Task: estimate the ML-r2SCAN meta-GGA result for calcium rhodium oxide (CaRh₂O₄) (space group Fd3̄m, #227) (at 300 kelvin).
Answer: isotopically pure κ_ph 19.4 W/m-K

Q: What does ML-r2SCAN meta-GGA give for Dy₇HoNa₄O₁₆Rb₄ (space group Pmn2₁, #31) (at 300 kelvin)?
A: The isotopically pure κ_ph is 3.4 W/m-K.

Task: estimate the ML-r2SCAN meta-GGA result for Sm4HfGe2O12 (space group Pmmn).
Answer: direction-averaged phonon thermal conductivity of the isotopically pure crystal at 300 K from the Boltzmann transport equation with r2SCAN 6.0 W/m-K

Q: What does ML-r2SCAN+rVV10 give for thallium manganese tin telluride (Tl₂MnSnTe₄) (space group Fddd, #70) (at 300 kelvin)?
A: The isotopically pure κ_ph is 0.36 W/m-K.

Q: What does ML-r2SCAN+rVV10 give for CsKPt₃S₂Se₂ (space group Pmn2₁, #31) (at 300 kelvin)?
A: The isotopically pure κ_ph is 1.39 W/m-K.

Q: What does ML-r2SCAN+rVV10 give for sodium zinc tin sulfide (Na₂ZnSnS₄) (space group Pc, #7) (at 300 kelvin)?
A: The isotopically pure κ_ph is 2.04 W/m-K.

Task: estimate the ML-r2SCAN+rVV10 result for AsCu₃P₈Sr₆ (space group P3, #143) (temperature: 300).
Answer: direction-averaged phonon thermal conductivity of the isotopically pure crystal at 300 K from the Boltzmann transport equation with r2SCAN 2.28 W/m-K

Q: What does ML-r2SCAN meta-GGA give for BaGaOP (space group P6₃mc, #186) (at 300 kelvin)?
A: The isotopically pure κ_ph is 7.2 W/m-K.

Task: estimate the ML-r2SCAN+rVV10 result for magnesium zinc telluride (Mg₃ZnTe₄) (space group P4̄3m, #215) (at 300 kelvin).
Answer: isotopically pure κ_ph 11.4 W/m-K

Q: What does ML-r2SCAN meta-GGA give for K₂Mg(H₂V₂O₇)₂·2H₂O (space group P1̄, #2) (at 300 kelvin)?
A: The isotopically pure κ_ph is 1.19 W/m-K.

Task: estimate the ML-r2SCAN+rVV10 result for indium sulfide (In₄S₃) (space group Pnnm, #58) (at 300 kelvin).
Answer: isotopically pure κ_ph 0.83 W/m-K

Task: estimate the ML-r2SCAN meta-GGA result for LaSbO4 (space group Cmmm) (at 300 K).
Answer: isotopically pure κ_ph 9.7 W/m-K

Task: estimate the ML-r2SCAN meta-GGA result for Tl6S7 (space group P21/m) (at 300 K).
Answer: isotopically pure κ_ph 0.40 W/m-K

Task: estimate the ML-r2SCAN meta-GGA result for Sc2Ti2TlNi4O12 (space group I41/a) (at 300 K).
Answer: isotopically pure κ_ph 3.4 W/m-K

Task: estimate the ML-r2SCAN meta-GGA result for Al₂CdGeN₄ (space group Pmn2₁, #31) (temperature: 300).
Answer: direction-averaged phonon thermal conductivity of the isotopically pure crystal at 300 K from the Boltzmann transport equation with r2SCAN 48 W/m-K

Task: estimate the ML-r2SCAN meta-GGA result for AlBBaO₄ (space group P2₁/m, #11) (at 300 kelvin).
Answer: isotopically pure κ_ph 2.97 W/m-K